Machine-learning estimates, not calculations

ML-r2SCAN+rVV10 gives P63/mmc Al5C3N(0001) covered by P42/nmc Nb4O5(201) (remark: this method failed a lab check: work of separation) a work per unit area to separate the interface into two free surfaces of 2.42 J m-2. ML-r2SCAN+rVV10 gives Pm-3m TaIr3(100) on I41/amd YSi2(103) a work per unit area to separate the interface into two free surfaces of 5.47 J m-2. ML-r2SCAN+rVV10 predicts that Cmc21 Y3GaO6(110) covered by R3c Ag3AsSe3(11-20) has a work per unit area to separate the interface into two free surfaces of 0.64 J m-2. ML-r2SCAN+rVV10 predicts that R32 Ni3S2(10-11) on P63mc BeO(10-10) (remark: this method failed a lab check: work of separation) has a work per unit area to separate the interface into two free surfaces of 0.54 J m-2. ML-r2SCAN+rVV10 predicts that P-3m1 NiTe2(0001) covered by Fm-3m Pd(100) has a work per unit area to separate the interface into two free surfaces of 2.42 J m-2. ML-r2SCAN+rVV10 predicts that Pmn21 Te2SO7(010) covered by Pm-3m TiRe(110) (remark: this method failed a lab check: work of separation) has a work per unit area to separate the interface into two free surfaces of 0.92 J m-2. ML-r2SCAN+rVV10 predicts that I4/mmm Gd2BiO2(001) on P4/mmm FePd(101) has a work per unit area to separate the interface into two free surfaces of 3.05 J m-2. ML-r2SCAN+rVV10 predicts that Pmc21 ScAlN2(110) [wurtzite (10-10)] covered by R-3c AlF3(11-20) has a work per unit area to separate the interface into two free surfaces of 2.32 J m-2.